ML-RPBE gives the CaLa$_2$GaN (001) surface (space group P4/mmm, no. 123) an O adsorption energy (RPBE) of -2.21 eV.